Estimated by a model fitted to DFT

{"compound": "crystalline InGaZnO4, with Ga and Zn ordered in rows", "system": "Sb on Ga's site next to Se on O's site", "method": "ML-predicted HSE06", "binding energy for Sb_Ga(+2) + Se_O(0) → Sb_Ga–Se_O(+2) [eV]": -0.01}
{"compound": "zinc-blende GaAs", "system": "complex of C at a Ga site and a Zn_Ga substitution", "method": "ML-predicted HSE06", "binding energy (positive if they attract) (Fermi level at the conduction band's bottom) [eV]": 0.28}
{"compound": "wurtzite GaN", "system": "Cu_Ga-Li_i complex", "method": "ML-estimated HSE06", "remark": "shallow levels aren't counted", "+1/0 level, VBM-referenced [eV]": 0.16}
{"compound": "rutile SnO2", "system": "complex of zinc on the tin site and a vanadium interstitial", "method": "ML-estimated hybrid DFT (HSE06)", "complex binding energy (n-type limit, E_F = E_c, energy cost of separating the pair) [eV]": 2.42}
{"compound": "cubic ZnSe", "system": "interstitial F atom and interstitial Na side by side", "method": "estimated HSE06", "pair binding energy for a Fermi level at the valence band's top [eV]": 0.2}
{"compound": "monoclinic ZrO2", "space_group": "P21/c", "system": "W on Zr's site next to interstitial Na", "method": "ML-predicted HSE06", "remark": "shallow levels aren't counted", "(-1/-2) level measured from the valence band maximum [eV]": 5.19}
{"compound": "CaF2", "space_group": "Fm-3m", "system": "Pd_i in the 0 charge state, fluorite-type", "method": "surrogate HSE06", "diffusion barrier [eV]": 0.79}
{"compound": "4H-SiC", "system": "Sc on the Si sublattice in the first coordination shell of Cl occupying one C site", "method": "surrogate HSE06", "binding energy (positive if they attract) (Cl_C(+2) + Sc_Si(-1) → Cl_C–Sc_Si(+1)) [eV]": 1.81}
{"compound": "zinc-blende GaSb", "system": "S_Sb-V_Ga complex", "method": "estimated HSE06", "remark": "shallow levels aren't counted", "-1/-2 transition level relative to the CBM (downward) [eV]": 0.55}
{"compound": "h-BN", "space_group": "P63/mmc", "system": "B on N's site next to Ta on B's site", "method": "ML-estimated HSE06", "complex binding energy, B_N(0) + Ta_B(+1) → B_N–Ta_B(+1) [eV]": 3.06}
{"compound": "monoclinic HfO2", "system": "Sn substituting for Hf and N substituting for O on neighbouring sites", "method": "estimated HSE06", "remark": "shallow levels aren't counted", "E(+2/-1) − E_VBM [eV]": 1.74}
{"compound": "beta-Si3N4", "space_group": "P63/m", "system": "nearest-neighbor pair of a Zn atom occupying a Si site and C substituting for Si", "method": "ML-estimated HSE06", "remark": "shallow levels aren't counted", "(+1/0) level measured from the valence band maximum [eV]": 0.22}